Estimated by a model fitted to DFT

Pt [Fm-3m], vacancy-mediated Li diffusion, fcc, on Pt's site, paired with a vacancy of Pt by ML-r2SCAN => diffusion barrier 0.99 eV
wurtzite GaN, V_Ga-Li_i pair by ML-predicted HSE06 => stabilization energy of the pair in v_Ga(0) + Li_i(+1) → v_Ga–Li_i(+1) 1.09 eV
theta-Al2O3 [C2/m], substitutional fluorine on the oxygen sublattice next to zirconium on the aluminum site by ML-HSE06 => binding energy of the pair in charge state -1 1.67 eV
HfZrO4 [Pc], vacancy left by a missing Zr atom paired with Re substituting for Hf at nearest-neighbour distance, an ordered alloy by ML-predicted HSE06 => fixed-charge binding energy for Re_Hf(+3) + v_Zr(-1) → Re_Hf–v_Zr(+2) 0.89 eV